{"formula": "Ni34Zn12N11", "sg": "P4/mmm", "xc": "ML-r2SCAN meta-GGA", "shear modulus [GPa]": 74}
{"formula": "amorphous Ge37Cr35Mg28 oxynitride with 24% N", "xc": "ML-r2SCAN meta-GGA", "remark": "a learned potential made the glass", "estimated gap with tail states [eV]": 2.4}
{"formula": "Li3La3P4", "sg": "I-43d", "xc": "ML-r2SCAN meta-GGA", "formation energy [eV per atom]": -1.3}
{"formula": "Tl(0001) on YAlO3(010) (orthorhombic perovskite structure)", "xc": "ML-r2SCAN+rVV10", "remark": "this method failed a lab check", "work of separation [J/m²]": 1.2}
{"formula": "cubic Mo3Ga(110) contact to cubic La2O3(110)", "xc": "ML-r2SCAN+rVV10 with HSE06 band edges", "remark": "this method failed a lab check", "electron barrier [eV]": 1.1}
{"formula": "Al8InGa2As11", "sg": "I-4m2", "xc": "ML-r2SCAN meta-GGA", "shear modulus [GPa]": 43}
{"formula": "Mg3SiPN5", "sg": "P6_3mc", "xc": "ML-r2SCAN+rVV10", "hole mass [m_e]": 1.6}
{"formula": "Ti2Ga/BAs(110) stack", "xc": "ML-r2SCAN with HSE06 band edges", "remark": "this method failed a lab check", "electron barrier [eV]": 1.3}
{"formula": "amorphous Ge0.45In0.25Zr0.2Si0.1O1.88", "xc": "ML-r2SCAN+rVV10", "remark": "a learned potential made the glass", "formation energy [eV/atom]": -2.2}
{"formula": "ScGa3N4", "sg": "Cmc2_1", "xc": "ML-HSE06 hybrid DFT", "electronic permittivity": 5.4}
{"formula": "ZrO2(210) (polar orthorhombic hafnia structure) with a Bi(0001) overlayer", "xc": "ML-r2SCAN+rVV10 with HSE06 band edges", "electron barrier [eV]": 2.2}
{"formula": "Ag2Al2Se3S", "sg": "C2", "case": "substitutional Mg on the Al site, at the defect's most favorable μ limit", "xc": "ML-r2SCAN with HSE06 band edges", "remark": "further charges may be stable", "formation energy with Fermi level in mid gap [eV]": 0.4}